However they are worded, all statements below give machine-learned estimates of the named method's results, not calculations or measurements. Some random noise has been added.

At the surrogate HSE06 level, the binding energy (cost of moving the two defects far apart, all species neutral) for the nearest-neighbour configuration of a single Al interstitial and interstitial O in GaAs is about 1.48 eV.
System: a complex of a single Ru interstitial and the S_i defect at nearest-neighbour separation in ZrO2 (P21/c); functional: surrogate HSE06; pair binding energy (energy of the isolated neutral defects minus that of the neutral pair): 3.7 eV.
The surrogate HSE06 result for the binding energy (separated minus paired, all defects neutral) of interstitial Au and Na on the Ge sublattice on neighbouring sites in Ge (Fd-3m) is about 3.07 eV.
[surrogate r2SCAN] The dopant segregation energy (best interface site relative to the semiconductor interior, negative if the interface is preferred) for one Ag atom in an interstitial position at the Tl/SiGe(110) interface (remark: an idealized interface) is -2.54 eV.
Surrogate HSE06 predicts the binding energy for one Ga atom in place of a host Ge atom and C at an interstitial site side by side in SiGe, ordered as zinc blende (the real alloy is random) (remark: all defects neutral) to be 1.2 eV.
Surrogate HSE06 predicts the neutral-pair binding energy (positive when the pair is more stable than its separate neutral parts) for P occupying one Ge site and a single Pt interstitial on neighbouring sites in germanium to be 1.0 eV.
Applied to Ni(111) in contact with rutile-type RuO2(110) across an interface containing 3.8 atoms of S per square nanometre (remark: not checked against measurements), surrogate r2SCAN gives the work of separation (relaxed separated slabs minus the joined interface, per unit area, with the impurity on its preferred side) as 1.0 J/m2.
We report the surrogate HSE06 binding energy (drop in energy from two distant neutral defects to one neutral pair) for the first-neighbour pair formed by a single Au interstitial and vanadium at a site normally held by Al in Al2O3 (C2/m) as about 3.0 eV.
For the binding energy (cost of moving the two defects far apart, all species neutral) for a single N atom replacing As next to O at an interstitial site in GaAs, the surrogate HSE06 value is 0.9 eV.
The value we adopt for the surrogate HSE06 neutral binding energy (referenced to the two isolated neutral defects, positive if pairing is favoured) of Cr occupying one Ge site as a nearest neighbour of a single O atom replacing Ge in Ge (Fd-3m) is 2.3 eV.
For an extra Ti atom between lattice sites at the plane of contact between Mo3Si (A15) and Si(111) (remark: an idealized interface), the best-site segregation energy at the surrogate r2SCAN level of theory is -1.6 eV.
At the surrogate r2SCAN level, the relaxed work of separation (impurity left on the energetically preferred surface) for the Pd(111)/TiN(110) (rock salt structure) boundary decorated with Cl impurities at 4.5e14 cm⁻² (remark: not checked against measurements) is 0.3 J/m2.
